Values estimated by a neural network for real and hypothetical materials (not calculations).

ML-r²SCAN gives Ag3Cu3P2S8 (P1) (at 300 K) a four phonon percent of heat carrying phonons scattering of 25.8.
ML-r2SCAN+U predicts that Zn3GeO4 (Cmmm) (at 300 K) has a four phonon percent of heat carrying phonons scattering of 16.9.
ML-r²SCAN gives HfPoPbW2O11 (C2/c) (at 300 K) a four phonon percent of heat carrying phonons scattering of 12.6.
ML-r2SCAN+rVV10 predicts that Ca6Mg2Sb2Te5 (R-3m) (at 300 K) has a four phonon percent of heat carrying phonons scattering of 8.3.
ML-r²SCAN predicts that ZnGaPS (P3m1) (at 300 K) has a four phonon percent of heat carrying phonons scattering of 13.4.
ML-r²SCAN predicts that Mn4NF5 (C2/m) (at 300 K) has a four phonon percent of heat carrying phonons scattering of 16.0.
ML-r²SCAN gives Ca6AlN5 (P63/mcm) (at 300 K) a four phonon percent of heat carrying phonons scattering of 9.2.
ML-r²SCAN predicts that Sr2AgWO6 (P21/c) (at 300 K) has a four phonon percent of heat carrying phonons scattering of 10.1.
ML-r²SCAN predicts that AgMg30AlO32 (P-1) (at 300 K) has a four phonon percent of heat carrying phonons scattering of 5.78.
ML-r2SCAN+rVV10 gives Rb2RaThCd2As4 (P-1) (at 300 K) a four phonon percent of heat carrying phonons scattering of 9.1.
ML-r2SCAN+rVV10 predicts that Mn4Te4Se3S9 (P63/m) (at 300 K) has a four phonon percent of heat carrying phonons scattering of 7.6.
ML-r2SCAN+U gives Na3Mg2SbO6 (P-6m2) (at 300 K) a four phonon percent of heat carrying phonons scattering of 7.7.